Machine-learning estimates, not calculations

{"compound": "Pm-3m KZnF3(110) on F-43m CdS(110)", "method": "surrogate r²SCAN+rVV10", "work of separation [J/m²]": 0.9}
{"compound": "Im-3m Fe(110) on R3m InSe(0001)", "method": "surrogate r²SCAN+rVV10", "remark": "this method failed a lab check: work of separation", "work of separation [J/m²]": 1.1}
{"compound": "P6/mmm YGa2(0001) on Cmm2 V2MoO8(010)", "method": "surrogate r²SCAN+rVV10", "remark": "this method failed a lab check: work of separation", "work of separation [J/m²]": 5.3}
{"compound": "Pmmn Ag3Sn(100) on Fdd2 Ba3P4(010)", "method": "surrogate r²SCAN+rVV10", "remark": "this method failed a lab check: work of separation", "work of separation [J/m²]": 0.9}
{"compound": "K3Sb(0001) (P6_3/mmc) with a CuAl(001) (C2/m) overlayer", "method": "surrogate r²SCAN+rVV10", "remark": "this method failed a lab check: work of separation", "work of separation [J/m²]": 1}
{"compound": "Fm-3m LiI(111) on I222 Ag2BaSnS4(100)", "method": "surrogate r²SCAN+rVV10", "work of separation [J/m²]": 0.5}
{"compound": "Lu2Sn2O7(110) (Fd-3m) with a SrGd2O4(001) (Pnma) overlayer", "method": "surrogate r²SCAN+rVV10", "work of separation [J/m²]": 1.6}
{"compound": "Ba(110) on OsO2(110) (rutile structure)", "method": "surrogate r²SCAN+rVV10", "remark": "this method has passed no lab check, and failed one on pairs that react", "work of separation [J/m²]": 2.8}
{"compound": "Nb(110) on MoO3(100) (molybdite structure)", "method": "surrogate r²SCAN+rVV10", "remark": "this method failed a lab check: a work of adhesion's change between two substrates", "work of separation [J/m²]": 3.6}
{"compound": "TiB(001) (Pnma) with a Cu2SnTe3(010) (Imm2) overlayer", "method": "surrogate r²SCAN+rVV10", "work of separation [J/m²]": 2.5}
{"compound": "Ga(010) coating on PtSi(210) (MnP type)", "method": "surrogate r²SCAN+rVV10", "remark": "this method has passed no lab check, and failed one on pairs that react", "work of separation [J/m²]": 2}
{"compound": "ZnFe2O4(111) (Fd-3m) with a CoSi(111) (P2_13) overlayer", "method": "surrogate r²SCAN+rVV10", "remark": "this method failed a lab check: work of separation", "work of separation [J/m²]": 2.5}
{"compound": "LiCl(100) (Fm-3m) with a Sb2AsS2(20-1) (C2/m) overlayer", "method": "surrogate r²SCAN+rVV10", "work of separation [J/m²]": 0.3}
{"compound": "ZrS(001) (P4/nmm) with a LaCuO3(01-12) (R-3c) overlayer", "method": "surrogate r²SCAN+rVV10", "work of separation [J/m²]": 4.6}
{"compound": "PrBr3(10-10) (P6_3/m) with a LaInO3(100) (Pnma) overlayer", "method": "surrogate r²SCAN+rVV10", "work of separation [J/m²]": 0.5}
{"compound": "Rh(111) (Fm-3m) with a Ni3B(001) (Pnma) overlayer", "method": "surrogate r²SCAN+rVV10", "work of separation [J/m²]": 5.1}